Surrogate-model predictions

Task: estimate the ML-r²SCAN+rVV10 result for Fm-3m Pt(100) on C2/c Nb2O5(100) (remark: this method failed a lab check: work of separation).
Answer: work of interfacial separation 1.3 J m⁻²